Ag (Fm-3m), dilute Cu solute by ML-DFT-r2SCAN => solution energy E_sol (elemental solute reference) 0.42 eV
amorphous Te0.47Se0.32Sb0.13As0.08 by ML-r2SCAN with HSE06's shift (remark: a learned potential made the glass; this method failed a lab check) => predicted Tauc gap energy ET 0.73 eV
GdNbO6Ti (C2/m, monoclinic) by ML-DFT-HSE06 => predicted band gap Eg 5.06 eV
Ti5Al2C3 (0001) (R-3m)/CaMg2As2 (10-11) (P-3m1) stack by ML-r2SCAN+rVV10 with HSE06 band edges (remark: this method failed a lab check) => barrier height ΦBn 0.17 eV
amorphous As74Sr26 oxide by ML-DFT-r2SCAN (remark: a learned potential made the glass) => energy of formation per atom -2.16 eV atom⁻¹
amorphous Pb91La9 oxynitride with 7% N by ML-DFT-r2SCAN (remark: a learned potential made the glass) => total dielectric constant (electronic + ionic) 19.2
Pd (111) on Co2Si-type Ni2Si (210) by ML-r2SCAN+rVV10 (remark: this method failed a lab check) => work of separation (WoS) 3.98 J m-2
FOSc (Pmn2_1, orthorhombic) by ML-DFT-r2SCAN => ion-clamped dielectric constant (r²SCAN) 3.51
junction between InAlAs (25% In) and In0.3125Al0.1875Ga0.5As0.5625P0.4375, strained to In0.625Al0.375As (001) by ML-HSE06 with spin–orbit coupling (remark: this method failed a lab check) => CBO (In0.3125Al0.1875Ga0.5As0.5625P0.4375 − In0.25Al0.75As) -0.33 eV
CoGe2Mn3Sc3 (P-62m, hexagonal) by ML-DFT-r2SCAN => predicted band gap Eg 0.00 eV
MoSe6W2 (P-6m2, hexagonal), F replacing Se, in the growth that favours it most by ML-r2SCAN+rVV10 with HSE06 band edges (remark: further charges may be stable) => E_form (EF at midgap) 1.71 eV
Co(0001) on Ga2O3(100) (β-gallia structure) by ML-r2SCAN+rVV10 with HSE06 band edges => barrier height ΦBn 0.54 eV
Ta3Sn on GaP(001) by ML-r2SCAN with HSE06 band edges (remark: this method failed a lab check) => barrier height ΦBn 1.14 eV
Fe4Ge2Y(100) surface (P4_2/mnm, tetragonal) by an ML model of the study of adsorption in HSE06 (starting from r2SCAN's structures) => E_ads of CO (HSE06) -1.80 eV
Ba8Bi8Dy3In (I-4, tetragonal) by ML-r2SCAN+rVV10 => formation energy from the elements -1.08 eV atom⁻¹
Ag2HfO3 (C2/m, monoclinic) by ML-DFT-HSE06 => predicted band gap Eg 2.52 eV